Estimates from a network trained on simulations for known or invented materials.

ML-hybrid DFT (HSE06) run on Li6Ca2CO7 (Pnma, No. 62) finished: total (electronic + ionic) dielectric constant = 10
ML-DFT (r2SCAN) run on a-HfO2 with an Au3Hf overlayer (remark: a learned potential made the glass) finished: work of separation W_sep without relaxation = 2.3 J m-2
ML-r2SCAN+rVV10 run on bilayer SnOBr2 (remark: this method failed a lab check) finished: work of separation W_sep = 0.20 J m-2
ML-r2SCAN+D3 run on amorphous As0.35Te0.34Sb0.19Se0.12 (remark: a learned potential made the glass) finished: formation energy = 0.0 eV/atom